Surrogate-model predictions for real and hypothetical materials (not simulated directly):

With an ML model of a learned potential, we obtain for amorphous Mg40Si32Y28 oxide a density of 3.60 g/cm³. Calculations on glassy As0.37B0.14Te0.38Se0.11 with an ML model of a learned potential yield a density of 4.80 g/cm³.